| Compound | Space group | Method | Remark | Result |
|---|---|---|---|---|
| Pt(111) on Na2O(110) (antifluorite structure) | - | ML-r²SCAN+rVV10 | this method failed a lab check | work of separation W_sep 1.37 J/m² |
| triclinic Ag12S15Te5TlY(012) slab | P-1, no. 2 | ML-DFT-PBEsol | - | surface formation energy 0.29 J/m² |
| melt-quenched amorphous In21Ge12Te19Se48 | - | ML-DFT-r2SCAN | a learned potential made the glass | static relative permittivity 17.6 |
| orthorhombic In5La3 | Cmcm, no. 63 | ML-DFT-r2SCAN | - | predicted band-gap energy 0.00 eV |